Calculated results with some random noise added

* zinc-blende ZnTe, N at a site normally held by Te immediately neighbouring the Zn vacancy: approximate HSE06 (remark: N_Te–v_Zn(+1) can rearrange into a lower defect; the host may rearrange around N_Te–v_Zn(+1); N_Te–v_Zn can rearrange into a lower defect) transition level above valence band (+1/0) 0.37 eV
* α-Al2O3, nearest-neighbour configuration of the C_O substitutional defect and Zn at a site normally held by Al: approximate HSE06 (remark: C_O–Zn_Al(-2) is lower with its parts further apart; C_O–Zn_Al(-3) has rearranged away from the named sites) energy of the -2/-3 transition above the valence band top 5.3 eV
* wurtzite AlN (P63mc), calcium substituting for aluminum beside a Be_Al substitution: approximate HSE06 E(-1/-2) − E_VBM 2.29 eV
* α-quartz SiO2, Mg at a Si site paired with a K interstitial: approximate HSE06 (remark: the host may rearrange around Mg_Si–K_i(+1); Mg_Si–K_i(+1) may not be converged) +1/0 level relative to the VBM 2.79 eV
* germanium, V_Ge-F_i pair: approximate HSE06 -2/-3 level relative to the VBM 0.64 eV
* monoclinic HfO2 (P21/c), nearest-neighbour pair of Si on the Hf sublattice and Lu occupying one Hf site: approximate HSE06 (remark: some electrons of Lu_Hf–Si_Hf(-2) may be the host's own) -1/-2 charge-state transition energy above the VBM 5.23 eV
* C-type Y2O3, F-on-O substitution in the first coordination shell of Hf substituting for Y: approximate HSE06 location of ε(-1/-2) above the valence band edge 5.19 eV
* rock-salt MgO, Ti replacing a Mg atom beside B in place of one Mg atom: approximate HSE06 (remark: B_Mg–Ti_Mg can rearrange into a lower defect) ε(0/-1) above the valence band maximum 5.26 eV
* InGaZnO4 (P2/m), complex of the N_O substitutional defect and the F-on-O substitution at nearest-neighbour separation, an ordered alloy: approximate HSE06 position of the +1/0 level above the VBM 1.42 eV
* tetragonal SnO, nearest-neighbor pair of In replacing a Sn atom and In at a Sn site: approximate HSE06 transition level for -1/-2 relative to the VBM 0.4 eV
* Si2N2O (Cmc21), O vacancy: approximate HSE06 position of the 0/-1 level above the VBM 6.18 eV
* wurtzite GaN, Ga vacancy and Mn occupying one Ga site on neighbouring sites: approximate HSE06 location of ε(-2/-3) above the valence band edge 2.8 eV
* hafnon (HfSiO4), substitutional Si on the Hf site next to N on the O sublattice: approximate HSE06 0/-1 charge-state transition energy above the VBM 2.58 eV
* monoclinic ZrO2, Ti on Zr's site next to interstitial O: approximate HSE06 (remark: the host may rearrange around Ti_Zr–O_i(-3)) -2/-3 charge-state transition energy above the VBM 4.15 eV
* zinc-blende CdTe (F-43m), F on Te's site: approximate HSE06 location of ε(+1/-1) above the valence band edge 1.43 eV
* diamond cubic Si, C_Si substitution paired with a Na atom at an interstitial site: approximate HSE06 (remark: the host may rearrange around C_Si–Na_i(-1)) transition level above valence band (+1/-1) 0.72 eV